Estimates for ideal, clean interfaces

Calculations on P63/mmc Zr(10-10) on Im-3m Na(100) with surrogate r2SCAN+rVV10 yield a work per unit area to separate the interface into two free surfaces of 1.1 J m⁻². With surrogate r2SCAN+rVV10, we obtain for a TiSi2(021) (Cmcm)/SmSI(0001) (R-3m) junction (remark: this method failed a lab check: work of separation) a work per unit area to separate the interface into two free surfaces of 0.23 J m⁻². With surrogate r2SCAN+rVV10, we obtain for I-43d Cu15Si4(100) on P3221 CaIr2P2(10-10) (remark: this method failed a lab check: work of separation) a work per unit area to separate the interface into two free surfaces of 2.08 J m⁻². Calculations on Pnma MoGe2(100) on Pm-3m Ni3Si(100) with surrogate r2SCAN+rVV10 yield a work per unit area to separate the interface into two free surfaces of 4.13 J m⁻². With surrogate r2SCAN+rVV10, we obtain for Pm-3m TbZn(100) on Fm-3m HfN(100) a work per unit area to separate the interface into two free surfaces of 2.47 J m⁻². Calculations on a Ru5Si3(010) (Pbam)/Rb2HgO2(101) (I4/mmm) junction with surrogate r2SCAN+rVV10 (remark: this method failed a lab check: work of separation) yield a work per unit area to separate the interface into two free surfaces of 0.92 J m⁻². Calculations on P63/mmc Pt2Si3(0001) on Pnma NiSi(001) with surrogate r2SCAN+rVV10 yield a work per unit area to separate the interface into two free surfaces of 2.51 J m⁻². Calculations on a CuAl(001) (C2/m)/SrZrO3(110) (Pm-3m) junction with surrogate r2SCAN+rVV10 (remark: this method failed a lab check: work of separation) yield a work per unit area to separate the interface into two free surfaces of 1.57 J m⁻². With surrogate r2SCAN+rVV10, we obtain for a TbZn(111) (Pm-3m)/CdCl2(0001) (R-3m) junction (remark: this method failed a lab check: work of separation) a work per unit area to separate the interface into two free surfaces of 1.82 J m⁻². With surrogate r2SCAN+rVV10, we obtain for a Pt2Si(100) (I4/mmm)/SrTl(111) (Pm-3m) junction a work per unit area to separate the interface into two free surfaces of 2.26 J m⁻². With surrogate r2SCAN+rVV10, we obtain for an Al(111) (Fm-3m)/GeS(001) (Pnma) junction (remark: this method failed a lab check: work of separation) a work per unit area to separate the interface into two free surfaces of 0.45 J m⁻². With surrogate r2SCAN+rVV10, we obtain for a Hf3Al3C5(0001) (P6_3/mmc)/HfIr3(111) (Pm-3m) junction a work per unit area to separate the interface into two free surfaces of 4.62 J m⁻². Calculations on a PtSi(101) (Pnma)/PtSn(10-10) (P6_3/mmc) junction with surrogate r2SCAN+rVV10 yield a work per unit area to separate the interface into two free surfaces of 1.84 J m⁻². Calculations on a ZrO2(100) (Pca2_1)/Sr3GeO(010) (Pnma) junction with surrogate r2SCAN+rVV10 yield a work per unit area to separate the interface into two free surfaces of 1.7 J m⁻². With surrogate r2SCAN+rVV10, we obtain for Pm-3m ZrRh3(100) on P63/mmc Co(10-10) a work per unit area to separate the interface into two free surfaces of 4.32 J m⁻². Calculations on P63/mmc Cr2AlC(0001) on Fm-3m Ag(110) with surrogate r2SCAN+rVV10 yield a work per unit area to separate the interface into two free surfaces of 2.69 J m⁻². With surrogate r2SCAN+rVV10, we obtain for a MgSc2S4(110) (Fd-3m)/BiAlO3(11-20) (R3c) junction a work per unit area to separate the interface into two free surfaces of 1.61 J m⁻². With surrogate r2SCAN+rVV10, we obtain for a Nb3Si2(100) (P4/mbm)/SiO2(001) (P4_12_12) junction (remark: this method failed a lab check: work of separation) a work per unit area to separate the interface into two free surfaces of 2.75 J m⁻². Calculations on Fm-3m Na2Te(110) on Immm Na2PtO2(011) with surrogate r2SCAN+rVV10 yield a work per unit area to separate the interface into two free surfaces of 0.62 J m⁻². Calculations on a LuPd(110) (Pm-3m)/Zr5Si3(10-10) (P6_3/mcm) junction with surrogate r2SCAN+rVV10 yield a work per unit area to separate the interface into two free surfaces of 2.86 J m⁻². Calculations on the La(111)/TaSi2(0001) (C40 structure) interface with surrogate r2SCAN+rVV10 (remark: this method has passed no lab check, and failed one on pairs that react) yield a reversible work per unit area to separate the interface into two free surfaces of 3 J m⁻². With surrogate r2SCAN+rVV10, we obtain for a Ti2AlC(0001) (P6_3/mmc)/Zr2Ni(101) (I4/mcm) junction a work per unit area to separate the interface into two free surfaces of 3.67 J m⁻². Calculations on a PaN(111) (Fm-3m)/SiC(100) (F-43m) junction with surrogate r2SCAN+rVV10 (remark: this method failed a lab check: work of separation) yield a work per unit area to separate the interface into two free surfaces of 5.37 J m⁻². Calculations on an Ag2BaSnSe4(010) (I222)/Nd2O2Se(0001) (P-3m1) junction with surrogate r2SCAN+rVV10 yield a work per unit area to separate the interface into two free surfaces of 0.64 J m⁻². With surrogate r2SCAN+rVV10, we obtain for a CuSe2(010) (Pnnm)/ZrW2(110) (Fd-3m) junction a work per unit area to separate the interface into two free surfaces of 3.76 J m⁻². With surrogate r2SCAN+rVV10, we obtain for a FeNi3(110) (Pm-3m)/Nb3Si2(110) (P4/mbm) junction a work per unit area to separate the interface into two free surfaces of 5.15 J m⁻². Calculations on a PtCoO2(0001) (R-3m)/YB6(111) (Pm-3m) junction with surrogate r2SCAN+rVV10 yield a work per unit area to separate the interface into two free surfaces of 5.17 J m⁻². Calculations on a Co2MnSn(110) (Fm-3m)/TaN(10-10) (P-6m2) junction with surrogate r2SCAN+rVV10 yield a work per unit area to separate the interface into two free surfaces of 2.44 J m⁻². With surrogate r2SCAN+rVV10, we obtain for a Ge3N4(10-10) (P31c)/ZnRh2O4(110) (Fd-3m) junction a work per unit area to separate the interface into two free surfaces of 2.35 J m⁻². With surrogate r2SCAN+rVV10, we obtain for a HfGe2(001) (Cmcm)/TiH2(112) (I4/mmm) junction a work per unit area to separate the interface into two free surfaces of 2.11 J m⁻². With surrogate r2SCAN+rVV10, we obtain for Pnma ZrGe(001) on P63/mmc Ti2AlC(0001) a work per unit area to separate the interface into two free surfaces of 3.64 J m⁻². Calculations on Ibam Ba2ZnSb2(010) on Pn-3m Ag2O(110) with surrogate r2SCAN+rVV10 yield a work per unit area to separate the interface into two free surfaces of 1.7 J m⁻².